Estimated by a model fitted to DFT

## film of cubic ScSe(100) on monoclinic SrAl4O7(110)
ML-estimated r2SCAN+rVV10 results
remark: this method failed a lab check: work of separation
work per unit area to separate the interface into two free surfaces: 1.47 J/m2

## film of β-Mn-type Mo3Al2C(100) on orthorhombic Hf3AlN(021)
ML-estimated r2SCAN+rVV10 results
work per unit area to separate the interface into two free surfaces: 4.53 J/m2

## film of hexagonal Ta2GaC(0001) on hexagonal Zr5Si3(0001)
ML-estimated r2SCAN+rVV10 results
work per unit area to separate the interface into two free surfaces: 4.55 J/m2

## film of D03 Fe3Al(110) on monoclinic MgV2O6(001)
ML-estimated r2SCAN+rVV10 results
remark: this method failed a lab check: work of separation
work per unit area to separate the interface into two free surfaces: 1.93 J/m2